SrNi₂O₄ in #88 | ML-r2SCAN+U | in-plane (ab) electron effective mass: 3.8 m0
Sr₅PtSe₄ in #139 | ML-r2SCAN+rVV10 | in-plane (ab) electron effective mass: 0.259 m0
Mn₃HfBr₈ in #166 | ML-r2SCAN+U+rVV10 | in-plane (ab) electron effective mass: 1.74 m0
RhPS₃ in #148 | ML-r2SCAN+rVV10 | in-plane (ab) electron effective mass: 0.88 m0
CdGa₄As₄Se in #160 | ML-r2SCAN | in-plane (ab) electron effective mass: 0.053 m0
Rb₂CaZrF₈ in #129 | ML-r2SCAN | in-plane (ab) electron effective mass: 7.8 m0
Cs₂Rb₃KTa₂O₈ in #146 | ML-r2SCAN | in-plane (ab) electron effective mass: 0.53 m0
CaPrPTe in #160 | ML-r2SCAN+rVV10 | in-plane (ab) electron effective mass: 0.35 m0
CuBi₇Br₂₂ in #156 | ML-r2SCAN+rVV10 | in-plane (ab) electron effective mass: 0.59 m0
Sr3As2 in P42/nmc | ML-r2SCAN | in-plane (ab) electron effective mass: 0.265 m0
YAl3C3 in P63/mmc | ML-r2SCAN | in-plane (ab) electron effective mass: 0.275 m0
Tl₄TiTe₄ in #121 | ML-r2SCAN | in-plane (ab) electron effective mass: 2.07 m0
RbInCaF6 in P312 | ML-r2SCAN | in-plane (ab) electron effective mass: 0.74 m0
Ba₅Sb₂OTe in #123 | ML-r2SCAN+rVV10 | in-plane (ab) electron effective mass: 0.211 m0
Ga₃SeIBr₃Cl₃ in #156 | ML-r2SCAN+rVV10 | in-plane (ab) electron effective mass: 0.35 m0
Mg30CrHfO32 in P4/mmm | ML-r2SCAN+U | in-plane (ab) electron effective mass: 9.1 m0
LiV₂AgH₁₂ in #132 | ML-r2SCAN | in-plane (ab) electron effective mass: 1.95 m0
YScO₃ in #194 | ML-r2SCAN | in-plane (ab) electron effective mass: 0.80 m0
KLiZrCl₆ in #163 | ML-r2SCAN+rVV10 | in-plane (ab) electron effective mass: 11.0 m0
AlAs₃O₉ in #148 | ML-r2SCAN | in-plane (ab) electron effective mass: 0.51 m0
Na₂BaSnTe₄ in #121 | ML-r2SCAN+rVV10 | in-plane (ab) electron effective mass: 0.38 m0
Cs₂NaIrBr₆ in #164 | ML-r2SCAN+rVV10 | in-plane (ab) electron effective mass: 0.96 m0
Ba₂SeO₄ in #139 | ML-r2SCAN+U | in-plane (ab) electron effective mass: 0.41 m0
NpHO in R-3m | ML-r2SCAN | in-plane (ab) electron effective mass: 1.66 m0
AuAlS₂ in #166 | ML-r2SCAN | in-plane (ab) electron effective mass: 0.44 m0
CuSnIrS₄ in #91 | ML-r2SCAN+rVV10 | in-plane (ab) electron effective mass: 0.44 m0
Cs₆BaF₈ in #148 | ML-r2SCAN | in-plane (ab) electron effective mass: 0.50 m0
Hf₄O₅N₂ in #108 | ML-r2SCAN | in-plane (ab) electron effective mass: 0.68 m0
ZrHTeI in #160 | ML-r2SCAN+rVV10 | in-plane (ab) electron effective mass: 0.99 m0
SrZn₂(BO₃)₂ in #147 | ML-r2SCAN+rVV10 | in-plane (ab) electron effective mass: 0.47 m0
Nb₃SeIBr₃Cl₃ in #156 | ML-r2SCAN+rVV10 | in-plane (ab) electron effective mass: 5.8 m0
Mg₃SrMo₂O₉ in #164 | ML-r2SCAN+U | in-plane (ab) electron effective mass: 1.67 m0